Calculated results with some random noise added

Within approximate HSE06, the +4 state of mobile interstitial Zr in hexagonal La2O3 is found to have a migration barrier (within the (0 0 1) plane) of 1.45 eV.
Within approximate HSE06, a complex of lithium on the gallium site and magnesium substituting for gallium in wurtzite GaN in P63mc is found to have a ε(-1/-2) − E_V of 1.46 eV.
The Ga_Sn-V_O complex in alpha-SnO was studied in approximate HSE06, where its complex binding energy, Ga_Sn(-1) + v_O(0) → Ga_Sn–v_O(-1) equals 0.38 eV.
Within approximate HSE06, one Cl atom in place of a host Se atom with N substituting for Se as its nearest neighbour in zinc-blende ZnSe is found to have a complex binding energy, Cl_Se(+1) + N_Se(-1) → Cl_Se–N_Se(0) of 0.73 eV.
A nearest-neighbor pair of Y on the Zr site and Mg replacing a Zr atom in monoclinic ZrO2 was studied in approximate HSE06 (remark: the host may rearrange around Mg_Zr–Y_Zr(+2); the host may rearrange around Mg_Zr–Y_Zr(+1)), where its transition level above valence band (+2/+1) equals 0.7 eV.
A gallium interstitial in monoclinic Ga2O3 was studied in approximate HSE06, where its +3/+1 level relative to the VBM equals 3.53 eV.
Within approximate HSE06, a nearest-neighbor pair of Na substituting for Mg and N in place of one O atom in rock-salt MgO is found to have an energy released by the reaction N_O(0) + Na_Mg(-1) → N_O–Na_Mg(-1) of -0.19 eV.
The La_Hf-Y_Zr complex in HfZrO4 in Pc (an ordered alloy) was studied in approximate HSE06 (remark: the host may rearrange around La_Hf–Y_Zr(+2); the host may rearrange around La_Hf–Y_Zr(+1)), where its ε(+2/+1) above the valence band maximum equals 0.61 eV.